Neural-network predictions.

With ML-r2SCAN with HSE06 band edges, we obtain for the C<sub>N</sub> defect in N4 Si2 Zr1 (R-3) (defect formation energy minimized over growth conditions) (remark: further charges may be stable) an energy of defect formation with the Fermi level at the gap centre of 1.79 eV.
With ML-r2SCAN+rVV10 with HSE06 band edges, we obtain for the Be<sub>i</sub> defect in O5 P2 (Pnma) (defect formation energy minimized over growth conditions) (remark: further charges may be stable) an energy of defect formation with the Fermi level at the gap centre of 2.66 eV.
With ML-r2SCAN with HSE06 band edges, we obtain for the La<sub>Ca</sub> defect in pectolite (NaCa<sub>2</sub>Si<sub>3</sub>O<sub>8</sub>(OH)) (defect formation energy minimized over growth conditions) (remark: further charges may be stable) an energy of defect formation with the Fermi level at the gap centre of 0.72 eV.
With ML-r2SCAN with HSE06 band edges, we obtain for Mo on O's site in Rh2O3 (Pbcn) (in the growth that favours it most) (remark: further charges may be stable) an energy of defect formation with the Fermi level at the gap centre of 5.25 eV.
With ML-r2SCAN+rVV10 with HSE06 band edges, we obtain for the Sr<sub>Sn</sub> defect in As6 Sn2 Sr5 (Pbam) (defect formation energy minimized over growth conditions) (remark: further charges may be stable) an energy of defect formation with the Fermi level at the gap centre of 1.81 eV.
Calculations on the Eu<sub>Zn</sub> defect in Cd1 Se3 Zn2 (Cc) with an ML model of the study of a defect (r2SCAN+rVV10, against HSE06's band edges) (remark: further charges may be stable) yield a defect formation energy at mid-gap under the most favorable growth conditions of 1.45 eV.
With an ML model of the study of a defect (r2SCAN+rVV10, against HSE06's band edges), we obtain for the Te<sub>Sb</sub> defect in As1 S3 Sb1 (Pnma) (remark: further charges may be stable) a defect formation energy at mid-gap under the most favorable growth conditions of 0.38 eV.
With an ML model of the study of a defect (r2SCAN+rVV10, against HSE06's band edges), we obtain for Ni on Sb's site in Sb4Se3S3 (Pmc21) (remark: further charges may be stable) a defect formation energy at mid-gap under the most favorable growth conditions of 0.94 eV.
With ML-r2SCAN with HSE06 band edges, we obtain for the Sr<sub>i</sub> defect in O2 Pd1 Sr1 (Pmna) (defect formation energy minimized over growth conditions) (remark: further charges may be stable) an energy of defect formation with the Fermi level at the gap centre of 4.92 eV.
With ML-r2SCAN with HSE06 band edges, we obtain for the Zn<sub>Al</sub> defect in Al2 Ge1 Mg1 P4 (Pmn2<sub>1</sub>) (defect formation energy minimized over growth conditions) (remark: further charges may be stable) an energy of defect formation with the Fermi level at the gap centre of 0.43 eV.
Calculations on interstitial H in Zn4NiTe5 (I-4) (in the growth that favours it most) with ML-r2SCAN with HSE06 band edges (remark: further charges may be stable) yield an energy of defect formation with the Fermi level at the gap centre of 1.70 eV.
With ML-r2SCAN with HSE06 band edges, we obtain for interstitial O in MoO2 (P21/c) (in the growth that favours it most) (remark: further charges may be stable) an energy of defect formation with the Fermi level at the gap centre of 3.62 eV.
Calculations on the V<sub>Te</sub> defect in Ag2 Hg1 Se2 Si1 Te2 (C2) (defect formation energy minimized over growth conditions) with ML-r2SCAN+rVV10 with HSE06 band edges (remark: further charges may be stable) yield an energy of defect formation with the Fermi level at the gap centre of 1.32 eV.
With ML-r2SCAN with HSE06 band edges, we obtain for the Nb<sub>Cd</sub> defect in B2 Cd1 O4 (P6<sub>3</sub>) (defect formation energy minimized over growth conditions) (remark: further charges may be stable) an energy of defect formation with the Fermi level at the gap centre of 0.51 eV.
With ML-r2SCAN with HSE06 band edges, we obtain for interstitial Sr in SrMoO4 (P4/nbm) (in the growth that favours it most) (remark: further charges may be stable) an energy of defect formation with the Fermi level at the gap centre of 1.25 eV.
Calculations on the Cu<sub>i</sub> defect in Ag2 In2 Se1 Te3 (C2) (defect formation energy minimized over growth conditions) with ML-r2SCAN+rVV10 with HSE06 band edges (remark: further charges may be stable) yield an energy of defect formation with the Fermi level at the gap centre of 0.95 eV.
Calculations on the Sc<sub>i</sub> defect in ordered Sc<sub>2</sub>Se<sub>1.5</sub>S<sub>1.5</sub> (Pc) (defect formation energy minimized over growth conditions) with ML-r2SCAN with HSE06 band edges (remark: further charges may be stable) yield an energy of defect formation with the Fermi level at the gap centre of -1.19 eV.
With an ML model of the study of a defect (r2SCAN+rVV10, against HSE06's band edges), we obtain for the Sn<sub>Ga</sub> defect in Ga2 Ge1 Te1 (I-42d) (remark: further charges may be stable) a defect formation energy at mid-gap under the most favorable growth conditions of 0.88 eV.
With ML-r2SCAN with HSE06 band edges, we obtain for the Mg<sub>i</sub> defect in Mg1 O7 P2 Sn1 (P2<sub>1</sub>/c) (defect formation energy minimized over growth conditions) (remark: further charges may be stable) an energy of defect formation with the Fermi level at the gap centre of 3.57 eV.
With ML-r2SCAN with HSE06 band edges, we obtain for Bi on Ge's site in K2GeF6 (P-3m1) (in the growth that favours it most) (remark: further charges may be stable) an energy of defect formation with the Fermi level at the gap centre of 0.74 eV.
Calculations on the Co<sub>Ge</sub> defect in Cu2 Ge1 Mg1 Se4 (I-4) (defect formation energy minimized over growth conditions) with ML-r2SCAN with HSE06 band edges (remark: further charges may be stable) yield an energy of defect formation with the Fermi level at the gap centre of 1.02 eV.
Calculations on vanadium at the tin position in Pb1 Sn1 Te2 (R3m) (defect formation energy minimized over growth conditions) with ML-r2SCAN+rVV10 with HSE06 band edges (remark: further charges may be stable) yield an energy of defect formation with the Fermi level at the gap centre of 0.65 eV.
With ML-r2SCAN with HSE06 band edges, we obtain for the Li<sub>Ca</sub> defect in titanite (CaTiSiO<sub>5</sub>) (C2/c) (defect formation energy minimized over growth conditions) (remark: further charges may be stable) an energy of defect formation with the Fermi level at the gap centre of 0.79 eV.
With ML-r2SCAN with HSE06 band edges, we obtain for the Os<sub>Sc</sub> defect in N1 Sc1 (Fm-3m) (defect formation energy minimized over growth conditions) (remark: further charges may be stable) an energy of defect formation with the Fermi level at the gap centre of 2.04 eV.
With ML-r2SCAN with HSE06 band edges, we obtain for the V<sub>F</sub> defect in Ca1 F4 Zn1 (I4<sub>1</sub>/amd) (defect formation energy minimized over growth conditions) (remark: further charges may be stable) an energy of defect formation with the Fermi level at the gap centre of -0.13 eV.
With an ML model of the study of a defect (r2SCAN, against HSE06's band edges), we obtain for the B<sub>Al</sub> defect in Al1 P1 (F-43m) (remark: further charges may be stable) a defect formation energy at mid-gap under the most favorable growth conditions of 1.28 eV.
Calculations on the B<sub>Ge</sub> defect in Ba1 Cu2 Ge1 Se4 (P3<sub>1</sub>21) (defect formation energy minimized over growth conditions) with ML-r2SCAN+rVV10 with HSE06 band edges (remark: further charges may be stable) yield an energy of defect formation with the Fermi level at the gap centre of 0.42 eV.
Calculations on the Li<sub>i</sub> defect in Li2 Se1 (Fm-3m) (defect formation energy minimized over growth conditions) with ML-r2SCAN+rVV10 with HSE06 band edges (remark: further charges may be stable) yield an energy of defect formation with the Fermi level at the gap centre of -0.16 eV.
Calculations on the Zn<sub>i</sub> defect in eulytite (Bi<sub>4</sub>Si<sub>3</sub>O<sub>12</sub>) with an ML model of the study of a defect (r2SCAN, against HSE06's band edges, with one trapped carrier's self-interaction removed) (remark: further charges may be stable) yield a defect formation energy at mid-gap under the most favorable growth conditions of 2.23 eV.
With ML-r2SCAN with HSE06 band edges, we obtain for the P<sub>Si</sub> defect in wurtz-stannite Cu<sub>2</sub>CdSiS<sub>4</sub> (defect formation energy minimized over growth conditions) (remark: further charges may be stable) an energy of defect formation with the Fermi level at the gap centre of 1.25 eV.
With ML-r2SCAN with HSE06 band edges, we obtain for the O<sub>F</sub> defect in As1 F6 K1 (R-3m) (defect formation energy minimized over growth conditions) (remark: further charges may be stable) an energy of defect formation with the Fermi level at the gap centre of 1.98 eV.
With ML-r2SCAN with HSE06 band edges, we obtain for the F<sub>Se</sub> defect in Cs3 Se4 V1 (I-43m) (defect formation energy minimized over growth conditions) (remark: further charges may be stable) an energy of defect formation with the Fermi level at the gap centre of 0.75 eV.